Estimated by a model fitted to DFT

crystal	functional	remark	result
Pm-3m Ca3SnO(110) on P-4m2 AlInP2(100) [zincblende (110)]	ML-r2SCAN+rVV10	-	ideal work of separation (W_sep) 1.14 J m⁻²
CoPt (001) (P4/mmm) on Ta2C (0001) (P-3m1)	ML-r2SCAN+rVV10	-	ideal work of separation (W_sep) 6.09 J m⁻²
Co (100) (Fm-3m) on Co2MnGa (111) (Fm-3m)	ML-r2SCAN+rVV10	-	ideal work of separation (W_sep) 4.94 J m⁻²
LaGaO3 (010) covered by Pt (111)	ML-r2SCAN+rVV10	this method failed a lab check: a work of adhesion's change between two substrates	separation work 2.03 J m⁻²
Zr5Si3 (10-10) (P6_3/mcm) on YOF (0001) (R-3m)	ML-r2SCAN+rVV10	this method failed a lab check: work of separation	ideal work of separation (W_sep) 1.04 J m⁻²
SnSe (100) (Pnma) on CuAlS2 (101) (I-42d)	ML-r2SCAN+rVV10	-	ideal work of separation (W_sep) 0.4 J m⁻²
W5Si3 (110) (I4/mcm) on HfB2 (10-11) (P6/mmm)	ML-r2SCAN+rVV10	-	ideal work of separation (W_sep) 3.66 J m⁻²
ε-TaN-structured TaN (11−20) covered by Ca (111)	ML-r2SCAN+rVV10	this method has passed no lab check, and failed one on pairs that react	separation work 2.22 J m⁻²
SnO2-terminated BaSnO3 (001) covered by Ta (110)	ML-r2SCAN+rVV10	this method failed a lab check: a work of adhesion's change between two substrates	separation work 3.42 J m⁻²
CuTe (001) (Pmmn) on SrSi6N8 (010) (Imm2)	ML-r2SCAN+rVV10	this method failed a lab check: work of separation	ideal work of separation (W_sep) 0.28 J m⁻²
ZrRu (110) (Pm-3m) on Ti5Si4 (001) (P4_12_12)	ML-r2SCAN+rVV10	-	ideal work of separation (W_sep) 3.68 J m⁻²
NiB (010) (Cmcm) on Ti2N (111) (P4_2/mnm)	ML-r2SCAN+rVV10	-	ideal work of separation (W_sep) 3.84 J m⁻²